* InAs(100) [F-43m] covered by KMgF3(110) [Pm-3m]: ML-r2SCAN+rVV10 with HSE06 band edges valence band offset (KMgF3 relative to InAs) -6.23 eV
* Ia-3d Y3Al5O12(110) on C2221 BaNb2O6(010): ML-r2SCAN+rVV10 with HSE06 band edges valence band offset (Y3Al5O12 relative to BaNb2O6) 0.25 eV
* SrS(100) [Fm-3m] covered by CdS(110) [F-43m]: ML-r2SCAN+rVV10 with HSE06 band edges valence band offset (CdS relative to SrS) 0.19 eV
* LaAlO3(0001) [R-3c] covered by AsS2(100) [P2_1]: ML-r2SCAN+rVV10 with HSE06 band edges valence band offset (AsS2 relative to LaAlO3) 1.87 eV
* GeO2(10-10) [P3_121] covered by BaTiF6(10-10) [R-3m]: ML-r2SCAN+rVV10 with HSE06 band edges valence band offset (BaTiF6 relative to GeO2) -1.37 eV
* MgPdF6(01-12) [R-3] covered by GaF3(01-12) [R-3c]: ML-r2SCAN+rVV10 with HSE06 band edges valence band offset (GaF3 relative to MgPdF6) -1.15 eV
* Fm-3m NaBr(100) on Fd-3m Si(111), fit 3: ML-r2SCAN+rVV10 with HSE06 band edges valence band offset (NaBr relative to Si) -3.30 eV
* F-43m BAs(110) on P63/mmc MoTe2(0001): ML-r2SCAN+rVV10 with HSE06 band edges valence band offset (BAs relative to MoTe2) -0.09 eV
* R-3c Al2O3(01-12) on Fm-3m LiCl(100): ML-r2SCAN+rVV10 with HSE06 band edges valence band offset (Al2O3 relative to LiCl) -0.12 eV
* F-43m GaAs(110) on Fd-3m Si(111): ML-r2SCAN+rVV10 with HSE06 band edges valence band offset (GaAs relative to Si) -0.16 eV
* Cmc21 Si2N2O(100) on F-43m GaAs(100): ML-r2SCAN+rVV10 with HSE06 band edges valence band offset (Si2N2O relative to GaAs) -2.32 eV
* CuInSe2(110) [I-42d] covered by CdSe(110) [F-43m]: ML-r2SCAN+rVV10 with HSE06 band edges valence band offset (CdSe relative to CuInSe2) -0.64 eV
* Na2S(110) [Fm-3m] covered by NaBr(100) [Fm-3m]: ML-r2SCAN+rVV10 with HSE06 band edges valence band offset (NaBr relative to Na2S) -1.38 eV
* CuFeO2(01-12) [R-3m] covered by MgCN2(01-12) [R-3m]: ML-r2SCAN+rVV10 with HSE06 band edges valence band offset (MgCN2 relative to CuFeO2) -1.14 eV
* La4Ti3O12(10-14) [R-3] covered by Sr2In2O5(100) [Ima2]: ML-r2SCAN+rVV10 with HSE06 band edges valence band offset (Sr2In2O5 relative to La4Ti3O12) 1.31 eV
* BiGaO3(010) [Pcca] covered by SrZrO3(110) [Pm-3m]: ML-r2SCAN+rVV10 with HSE06 band edges valence band offset (SrZrO3 relative to BiGaO3) -0.72 eV
* Pnma SrHfO3(001) on R-3m B(11-20): ML-r2SCAN+rVV10 with HSE06 band edges valence band offset (SrHfO3 relative to B) -4.40 eV
* P-3m1 Ge2Sb2Te5(0001) on P212121 GeF2(011): ML-r2SCAN+rVV10 with HSE06 band edges valence band offset (Ge2Sb2Te5 relative to GeF2) 2.45 eV
* Fm-3m NaBr(110) on R-3c In5Cl9(01-12): ML-r2SCAN+rVV10 with HSE06 band edges valence band offset (NaBr relative to In5Cl9) 0.19 eV
* BeO(11-20) [P6_3mc] covered by InGaN2(100) [Pmc2_1] [wurtzite (11-20)]: ML-r2SCAN+rVV10 with HSE06 band edges valence band offset (InGaN2 relative to BeO) 2.45 eV
* RbI(100) [Fm-3m] covered by CaGeN2(001) [I-42d]: ML-r2SCAN+rVV10 with HSE06 band edges valence band offset (CaGeN2 relative to RbI) 1.41 eV
* Pca21 PtGeSe(010) on P21/c ZrO2(110): ML-r2SCAN+rVV10 with HSE06 band edges valence band offset (PtGeSe relative to ZrO2) 1.36 eV
* Pnnm RuSb2(010) on R-3m Al4C3(0001): ML-r2SCAN+rVV10 with HSE06 band edges valence band offset (RuSb2 relative to Al4C3) 0.08 eV
* GaBO3(10-14) [R-3c] covered by CaF2(110) [Fm-3m]: ML-r2SCAN+rVV10 with HSE06 band edges valence band offset (CaF2 relative to GaBO3) -1.25 eV